Machine-learning estimates, not calculations

baddeleyite-type hafnia, complex of hafnium-site lutetium and the hafnium vacancy by estimated HSE06 hybrid DFT → binding energy (positive if they attract) (Lu_Hf(-1) + v_Hf(-2) → Lu_Hf–v_Hf(-3)) -0.02 eV
diamond cubic silicon, complex of a substitutional phosphorus atom and the sodium interstitial by estimated HSE06 hybrid DFT → binding energy (positive if they attract) (P_Si(+1) + Na_i(+1) → P_Si–Na_i(+2)) -0.54 eV
3C-SiC [F-43m], B on Si's site next to interstitial Li by ML-predicted HSE06 hybrid DFT → binding energy (positive if they attract) (between neutral defects) 2.86 eV
2H-MoS2 [P63/mmc], Mg on Mo's site next to P on Mo's site by ML-HSE06 hybrid DFT → binding energy (positive if they attract) (Mg_Mo(0) + P_Mo(0) → Mg_Mo–P_Mo(0)) 0.86 eV